{"compound": "Ni2V4O9", "space_group": "C2/c", "method": "ML-r2SCAN+U", "conduction-band effective mass [m0]": 6.1}